Rough figures, taken from calculations and perturbed at random

Calculations on a defect pair of a substitutional selenium impurity and a substitutional tin impurity in diamond cubic elemental silicon in Fd3̄m with approximate HSE06 yield a binding energy of the complex ((Se_Si-Sn_Si)[+] from Se_Si[+] + Sn_Si[0], positive = bound) of 0.07 eV. With approximate HSE06, we obtain for a defect pair of hafnium incorporated on the germanium sublattice and a hydrogen interstitial defect in alpha-quartz germanium oxide in P3₁21 a binding energy of the complex ((Hf_Ge-Hᵢ)[+] from Hf_Ge[0] + Hᵢ[+], positive = bound) of 0.36 eV. Calculations on a defect pair of chlorine incorporated on the carbon sublattice and a silicon vacancy in 4H-carborundum with approximate HSE06 (remark: v_Si can rearrange into a lower defect) yield a binding energy of the complex (neutral defects, positive = bound) of 7.34 eV. With approximate HSE06, we obtain for Al on Hf's site next to Sr on Hf's site in monoclinic HfO2 in P21/c (remark: the host may rearrange around Al_Hf–Sr_Hf(0); the host may rearrange around Sr_Hf(0)) a binding energy of the complex (neutral defects, positive = bound) of 1.76 eV. With approximate HSE06, we obtain for N on As's site next to a vacancy of Ga in zinc-blende GaAs in F-43m (remark: v_Ga can rearrange into a lower defect) a binding energy of the complex (neutral defects, positive = bound) of 0.32 eV. Calculations on a defect pair of lanthanum incorporated on the hafnium sublattice and tungsten incorporated on the hafnium sublattice in ordered Hf₀.₅Zr₀.₅O₂ in Pc (an ordered alloy) with approximate HSE06 (remark: some electrons of La_Hf–W_Hf(-5) may be the host's own; La_Hf–W_Hf(-5) may not be converged; some electrons of W_Hf(-4) may be the host's own) yield a binding energy of the complex ((La_Hf-W_Hf)[5-] from La_Hf[-] + W_Hf[4-], positive = bound) of 0.36 eV. With approximate HSE06, we obtain for a defect pair of gallium incorporated on the silicon sublattice and gallium incorporated on the silicon sublattice in zinc blende Si₀.₅Ge₀.₅ (an ordered alloy) a binding energy of the complex (Fermi energy at mid-gap, positive = bound) of -0.49 eV. With approximate HSE06, we obtain for an aluminum–arsenic divacancy in zinc blende aluminium arsenide in F4̄3m (remark: v_Al can rearrange into a lower defect) a binding energy of the complex ((V_Al-V_As)[0] from V_Al[-] + V_As[+], positive = bound) of 2.2 eV. Calculations on a defect pair of calcium incorporated on the gallium sublattice and germanium incorporated on the gallium sublattice in alpha-gallium(III) nitride with approximate HSE06 yield a binding energy of the complex ((Ca_Ga-Ge_Ga)[+] from Ca_Ga[0] + Ge_Ga[+], positive = bound) of 0.07 eV. With approximate HSE06, we obtain for P on Si's site next to a vacancy of O in ZrSiO4 in I41/amd a binding energy of the complex ((P_Si-V_O)[3+] from P_Si[+] + V_O[2+], positive = bound) of -0.73 eV. With approximate HSE06, we obtain for a boron–nitrogen divacancy in hexagonal boron nitride (remark: the host may rearrange around v_B–v_N(-2); v_B(-3) may not be converged; v_B can rearrange into a lower defect) a binding energy of the complex (Fermi energy at the conduction band edge, positive = bound) of 3.59 eV. Calculations on Ge on Al's site next to Si on Al's site in alpha-Al2O3 in R-3c with approximate HSE06 yield a binding energy of the complex ((Ge_Al-Si_Al)[0] from Ge_Al[-] + Si_Al[+], positive = bound) of 0.27 eV. Calculations on a defect pair of tin incorporated on the indium sublattice and zinc incorporated on the indium sublattice in bixbyite indium sesquioxide in Ia3̄ with approximate HSE06 yield a binding energy of the complex (neutral defects, positive = bound) of 2.05 eV. Calculations on Y on Ca's site next to Y on Ca's site in CaF2 in Fm-3m with approximate HSE06 (remark: the host may rearrange around Y_Ca–Y_Ca(-1); the host may rearrange around Y_Ca(-1)) yield a binding energy of the complex ((Y_Ca-Y_Ca)[-] from Y_Ca[-] + Y_Ca[0], positive = bound) of 1.19 eV. Calculations on a defect pair of chlorine incorporated on the oxygen sublattice and fluorine incorporated on the oxygen sublattice in monoclinic zirconium oxide in P2₁/c with approximate HSE06 (remark: the host may rearrange around Cl_O(+3)) yield a binding energy of the complex ((Cl_O-F_O)[4+] from Cl_O[3+] + F_O[+], positive = bound) of -0.61 eV. With approximate HSE06, we obtain for a defect pair of magnesium incorporated on the gallium sublattice and zinc incorporated on the gallium sublattice in cubic gallium(III) phosphide a binding energy of the complex ((Mg_Ga-Zn_Ga)[2-] from Mg_Ga[-] + Zn_Ga[-], positive = bound) of -0.59 eV.